Surrogate-model predictions

* litharge-type SnO, Sc_Sn-Y_Sn pair: estimated HSE06 (remark: shallow levels aren't counted) +2/0 level, VBM-referenced 0.06 eV
* hexagonal La2O3, Ta_La-Zn_La pair: estimated HSE06 pair binding energy for a Fermi level at mid-gap 0.72 eV
* m-HfO2, vacancy on the hafnium site next to a nickel interstitial: ML-predicted HSE06 (remark: shallow levels aren't counted) (-1/-2) level measured from the valence band maximum 1.97 eV
* β-Si3N4 (P63/m), complex of one Sb atom in place of a host Si atom and Ge at a site normally held by Si at nearest-neighbour separation: ML-estimated HSE06 association energy for Ge_Si(-2) + Sb_Si(-1) → Ge_Si–Sb_Si(-3) -0.39 eV
* rutile TiO2 (P42/mnm), nearest-neighbour configuration of La occupying one Ti site and the Fe_Ti substitutional defect: ML-predicted HSE06 (remark: shallow levels aren't counted) -1/-2 level relative to the VBM 1.09 eV
* GeO2 (P3121), Se(O) diffusing via V(O) in charge state +2, α-quartz: ML-estimated r2SCAN energy barrier for diffusion (excluding formation) 2.97 eV
* 3C-SiC, 1NN complex of Be occupying one C site with one Sc atom in place of a host Si atom: ML-HSE06 energy lowering upon pairing, Be_C(0) + Sc_Si(-1) → Be_C–Sc_Si(-1) 1.13 eV
* ZrSiO4 (I41/amd), I on O's site next to a vacancy of O: surrogate HSE06 (remark: shallow levels aren't counted) location of ε(-1/-2) above the valence band edge 6.17 eV
* beta-Ga2O3 (C2/m), Na on the Ga site beside Ga at an O site: ML-HSE06 (remark: shallow levels aren't counted) E(+4/+3) − E_VBM 1.64 eV
* zinc-blende GaSb, mobile interstitial S in charge state 0: surrogate r2SCAN long-range migration barrier 0.82 eV
* α-Al2O3, Sb occupying one Al site in the first coordination shell of Re occupying one Al site: ML-estimated HSE06 (remark: shallow levels aren't counted) position of the +1/0 level above the VBM 4.62 eV
* zinc-blende AlAs, Mg on Al's site next to a vacancy of Al: ML-predicted HSE06 binding energy of the neutral pair 0.67 eV
* C (Fd-3m), nearest-neighbor pair of a H_i interstitial and substitutional Lu on the C sublattice: ML-estimated HSE06 (remark: shallow levels aren't counted) transition level below conduction band (+1/0) 4.03 eV
* hafnon, HfSiO4, N_i defect and a single Cd atom replacing Si side by side: ML-HSE06 (remark: shallow levels aren't counted) energy of the -3/-4 transition above the valence band top 5.66 eV
* wurtzite BeO, Cu_Be–V_Be pair with charge -3: surrogate HSE06 rate-limiting migration barrier 1.8 eV
* wurtzite GaN, nearest-neighbor pair of a N_i interstitial and substitutional As on the Ga sublattice: ML-HSE06 fixed-charge binding energy (q = 0) 1.85 eV
* wurtzite AlN (P63mc), single Li atom replacing Al directly beside a single As atom replacing N: ML-HSE06 binding energy (positive if they attract) (Fermi level at the valence band's top) 5.48 eV
* α-quartz SiO2, Y on Si's site next to interstitial K: ML-HSE06 energy released by the reaction Y_Si(0) + K_i(+1) → Y_Si–K_i(+1) 0.83 eV
* InGaZnO4 (P2/m), complex of a B atom occupying an In site and a Ge_In substitution, an ordered alloy: ML-HSE06 (remark: shallow levels aren't counted) ε(+2/+1) referenced to the valence band edge 0.15 eV
* garnet Y3Al5O12, interstitial C [0]: ML-estimated r2SCAN diffusion barrier 1.32 eV
* c-Si, 1NN complex of interstitial Na with the Cr_i defect: estimated HSE06 charge-neutral pair binding energy 0.3 eV
* zinc-blende ZnS, Mo_Zn substitution next to an Y_Zn substitution: surrogate HSE06 binding energy (positive if they attract) (Mo_Zn(+2) + Y_Zn(+1) → Mo_Zn–Y_Zn(+3)) -0.67 eV
* monoclinic ZrO2, interstitial Mn atom next to one Ta atom in place of a host Zr atom: ML-HSE06 (remark: shallow levels aren't counted) +5/+4 thermodynamic level (from VBM) 1.07 eV
* ZB GaAs, extra, interstitial Mn atom beside a missing Ga atom: ML-HSE06 (remark: shallow levels aren't counted) (+1/0) level measured from the valence band maximum 0.13 eV